Q: What does ML-r²SCAN+rVV10 with HSE06 band edges give for a vacancy on the In sublattice in PtIn2Se5 (space group No. 2) (remark: further charges may be stable)?
A: The acceptor level (0/-1) below Ec is 0.67 eV.

Q: What does ML-HSE06 give for interstitial As in ordered Li3Sb0.5As0.5 (space group No. 141) (remark: further charges may be stable)?
A: The acceptor level (0/-1) below Ec is 0.52 eV.

Q: What does ML-r²SCAN with HSE06 band edges give for a Co dopant on an Al site in AlGa2N3 (space group No. 36) (remark: further charges may be stable)?
A: The acceptor level (0/-1) below Ec is 2.00 eV.

Q: What does ML-HSE06 give for a N dopant on a S site in ordered BaTe0.5S0.5 (space group No. 166) (remark: further charges may be stable)?
A: The acceptor level (0/-1) below Ec is 0.92 eV.

Q: What does ML-DD-RSH-CAM give for a Sb dopant on a Sn site in Ag2CdSnSeS3 (space group No. 8) (remark: further charges may be stable)?
A: The acceptor level (0/-1) below Ec is 0.06 eV.

Q: What does ML-HSE06 give for S vacancy in FrS (space group R3m) (remark: further charges may be stable)?
A: The acceptor level (0/-1) below Ec is 0.22 eV.

Task: estimate the ML-HSE06 result for a vacancy on the Te sublattice in Cu3VTe4 (space group No. 215) (remark: further charges may be stable).
Answer: acceptor level (0/-1) below Ec 0.34 eV

Q: What does ML-r²SCAN+rVV10 with HSE06 band edges give for S on Br's site in TiNBr (space group Pmmn) (remark: further charges may be stable)?
A: The acceptor level (0/-1) below Ec is 0.84 eV.